Surrogate-model predictions for real and hypothetical materials

Sm2PdGa12 in P4/mmm, no. 123 by ML-r²SCAN => shear modulus 30.8 GPa
LiCdFe5Ge8 in R-3m by ML-r²SCAN => shear modulus 52 GPa
Li5ZrV2Fe2F23 in P2_1, no. 4 by ML-r2SCAN+U+rVV10 => shear modulus 27.1 GPa
V9InSi2 in P-3c1 by ML-GGA-PBEsol => shear modulus 57 GPa
ZnCr2(SeO3)4 in P2_1, no. 4 by ML-r2SCAN+U => shear modulus 33.3 GPa
Sc5MgIr4 in P4/mmm, no. 123 by ML-r²SCAN => shear modulus 62 GPa
Bi8ThSi2Ge9 in P4/m by ML-r²SCAN => shear modulus 22.3 GPa
Tm6MgS8 in Fm-3m, no. 225 by ML-GGA-PBEsol => shear modulus 56 GPa
CdAs2O6 in P-31m by ML-r²SCAN => shear modulus 69 GPa
Bi2MoWO9 in P312 by ML-r²SCAN => shear modulus 37.1 GPa
MnAlW2O8 in Pc, no. 7 by ML-r2SCAN+U => shear modulus 88 GPa
RbS6 in P1, no. 1 by ML-r2SCAN+rVV10 => shear modulus 5.3 GPa